Calculated results with some random noise added

HfZrO4 [Pc], C-on-O substitution in the first coordination shell of Si on the Hf sublattice, an ordered alloy by approximate HSE06 -> charge-conserving binding energy for C_O(+2) + Si_Hf(0) → C_O–Si_Hf(+2) 2.66 eV
InGaZnO4 [P2/m], V_In-V_O complex, an ordered alloy by approximate HSE06 -> binding energy associated with v_In(-3) + v_O(+2) → v_In–v_O(-1) 2.52 eV
BN [F-43m], single Si atom replacing B as a nearest neighbour of the S-on-N substitution by approximate HSE06 -> binding energy for S_N(+1) + Si_B(-1) → S_N–Si_B(0) 0.18 eV
monoclinic ZrO2 [P21/c], N_O substitutional defect as a nearest neighbour of a single Y atom replacing Zr by approximate HSE06 -> binding energy of the +1 complex 0.69 eV
4H-SiC, complex of aluminum substituting for silicon and phosphorus replacing a silicon atom by approximate HSE06 -> pair binding energy for a Fermi level at the valence band's top 0.28 eV
monoclinic HfO2 [P21/c], first-neighbour pair formed by Lu on the Hf sublattice and substitutional Sc on the Hf site by approximate HSE06 (remark: the host may rearrange around Lu_Hf–Sc_Hf(+1); the host may rearrange around Sc_Hf(+1)) -> stabilization energy of the pair in Lu_Hf(0) + Sc_Hf(+1) → Lu_Hf–Sc_Hf(+1) 1.14 eV
alpha-quartz SiO2, As_Si-C_O pair by approximate HSE06 (remark: As_Si–C_O(+4) may not be converged; As_Si–C_O can rearrange into a lower defect; the host may rearrange around As_Si–C_O(+4)) -> reaction energy gain for As_Si(+1) + C_O(+2) + h⁺ → As_Si–C_O(+4) -0.31 eV
diamond cubic Si [Fd-3m], complex of a vacancy on the Si site and an O interstitial by approximate HSE06 -> binding energy of the neutral pair 2.13 eV